{"compound": "Fd-3m C(110) on P63/mmc YCuO2(11-22), fit 2", "method": "ML-r²SCAN+rVV10 with HSE06 band edges", "valence offset (film less substrate) [eV]": -0.1}
{"compound": "cubic TlBr(100)/trigonal CaMg2Sb2(0001) interface", "method": "ML-r²SCAN+rVV10 with HSE06 band edges", "valence offset (film less substrate) [eV]": -1.9}
{"compound": "α-Mg3Sb2(0001)/SiC(110) [F-43m] interface", "method": "ML-r²SCAN+rVV10 with HSE06 band edges", "valence offset (film less substrate) [eV]": 1.3}
{"compound": "rhombohedral Bi2Te2S(0001)/tetragonal Ga2AsP(112) [zincblende (110)] interface, coincidence cell 2", "method": "ML-r²SCAN+rVV10 with HSE06 band edges", "valence offset (film less substrate) [eV]": -0.2}
{"compound": "cubic NaF(100)/cubic SrZrO3(110) interface", "method": "ML-r²SCAN+rVV10 with HSE06 band edges", "valence offset (film less substrate) [eV]": -3.1}
{"compound": "GaSe(0001) [P63/mmc]/cubic ZnGa2O4(110) interface, coincidence cell 2", "method": "ML-r²SCAN+rVV10 with HSE06 band edges", "valence offset (film less substrate) [eV]": 2.8}
{"compound": "cubic Bi4Si3O12(100)/tetragonal Ba3SiO5(112) interface", "method": "ML-r²SCAN+rVV10 with HSE06 band edges", "valence offset (film less substrate) [eV]": -1.7}
{"compound": "tetragonal La2O2Te(103)/apatite Ca5P3O12F(10-11) interface", "method": "ML-r²SCAN+rVV10 with HSE06 band edges", "valence offset (film less substrate) [eV]": 3.6}
{"compound": "Fm-3m K2S(110) on Fm-3m HfO2(110)", "method": "ML-r²SCAN+rVV10 with HSE06 band edges", "valence offset (film less substrate) [eV]": 0.9}
{"compound": "tetragonal Ba2SnO4(001)/hexagonal GaN(0001)A interface", "method": "ML-r²SCAN+rVV10 with HSE06 band edges", "valence offset (film less substrate) [eV]": -1.3}
{"compound": "Fm-3m Mg2Sn(111) on Pna21 MgGeN2(010), fit 2", "method": "ML-r²SCAN+rVV10 with HSE06 band edges", "valence offset (film less substrate) [eV]": 2.6}
{"compound": "orthorhombic RuAs2(010)/tetragonal CuGaSe2(101) interface, coincidence cell 2", "method": "ML-r²SCAN+rVV10 with HSE06 band edges", "valence offset (film less substrate) [eV]": -0.2}
{"compound": "orthorhombic Bi2TeO6(110)/cubic Si(111) interface", "method": "ML-r²SCAN+rVV10 with HSE06 band edges", "valence offset (film less substrate) [eV]": -2.0}
{"compound": "monoclinic HfSe3(001)/cubic RuSi(100) interface", "method": "ML-r²SCAN+rVV10 with HSE06 band edges", "valence offset (film less substrate) [eV]": -0.3}
{"compound": "rhombohedral RbHoO2(0001)/cubic Ge(100) interface", "method": "ML-r²SCAN+rVV10 with HSE06 band edges", "remark": "4f levels left out", "valence offset (film less substrate) [eV]": -0.9}
{"compound": "Pnma SrZrO3(101) on Pnma Ba3GeO(010)", "method": "ML-r²SCAN+rVV10 with HSE06 band edges", "valence offset (film less substrate) [eV]": -4.4}